| Crystal | Symmetry | Case | Functional | Remark | Result |
|---|---|---|---|---|---|
| Fe3Cr3Sn2O16 | Cm | - | ML-r2SCAN+U | - | magnetic moment per atom 0.127 Bohr magnetons per atom |
| AlTl3PbBr8 | C2/m | - | ML-r2SCAN+rVV10 shifted to the HSE06 gap | - | birefringence at 589 nm 0.054 |
| Rb3Cd2Cl2F5 | I4/mmm | - | ML-r²SCAN | - | me*[001] 0.56 mₑ |
| ordered BeSnAs1.5P0.5 | C2 | - | ML-r²SCAN | - | maximum longitudinal piezoelectric strain coefficient 0.9 pC/N |
| NbTe2(20-1) on top of CoSi2(110), lattice match 3 | - | - | ML-r2SCAN+rVV10 | - | shortest interatomic distance across the interface 2.54 angstrom |
| 6H-SiC(000-1) covered by PdBi2 | - | - | ML-r2SCAN with HSE06 band edges | this method failed a lab check | hole barrier height 1.69 eV |
| Nb2CrRh9 | P4/mmm | - | ML-r²SCAN | - | reflectance R(λ_dip) 62.8 % |
| Ta2RuPd | Pmma | - | ML-r²SCAN | - | magnitude of the spin polarization at the Fermi level 1.9 % |
| Ca2PO3N | Pnma | (101) face | ML-r²SCAN | - | estimated surface band gap 2.52 eV |
| InSbTe3 | Pnma | - | ML-r2SCAN+SOC | - | SOC-induced conduction-band spin splitting 0.0 meV |
| Ba2BiAlTe5 | Pnma | 300 K | ML-r²SCAN | - | κ_lat (grain size 100 nm) 0.53 W/m·K |
| KAu3Se3 | R-3 | - | ML-r2SCAN shifted to the HSE06 gap | - | refractive index along the c axis at 589 nm 2.78 |